Machine-learning estimates for known or invented materials

With ML-DFT (r2SCAN), we obtain for tetragonal Gd1 O1 Sb1 Zn1 (P4/nmm) a mean linear CTE at 300 K of 13.8 ppm/°C.

With ML-r2SCAN, quasi-harmonic to first order, we obtain for Sc12SiNi9W2 (P4mm) a r2SCAN-calculated average linear thermal expansivity at T = 300 K of 11.0 ppm/°C.

Calculations on tetragonal As4 Ge1 In2 Zn1 (I$\bar{4}$2m) with ML-r2SCAN+rVV10, quasi-harmonic to first order yield a r2SCAN-calculated average linear thermal expansivity at T = 300 K of 6.2 ppm/°C.

Calculations on hexagonal intermetallic Ca$_{10}$Mn$_3$Ag$_2$Pt (P6$_3$/mmc) with ML-r2SCAN, quasi-harmonic to first order yield a r2SCAN-calculated average linear thermal expansivity at T = 300 K of 17.2 ppm/°C.

With ML-r2SCAN, quasi-harmonic to first order, we obtain for cubic palladium diphosphide (Pa$\bar{3}$) a r2SCAN-calculated average linear thermal expansivity at T = 300 K of 6.4 ppm/°C.

With ML-DFT (r2SCAN), we obtain for Sc4Co3 (I4/mmm) a mean linear CTE at 300 K of 10.3 ppm/°C.

Calculations on Sn4CO (P21/c) with ML-r2SCAN, quasi-harmonic to first order yield a r2SCAN-calculated average linear thermal expansivity at T = 300 K of 10.1 ppm/°C.

With ML-r2SCAN, quasi-harmonic to first order, we obtain for rhombohedral SrGa$_2$SnO$_6$ (strontium gallium tin oxide) (R$\bar{3}$) a r2SCAN-calculated average linear thermal expansivity at T = 300 K of 7.2 ppm/°C.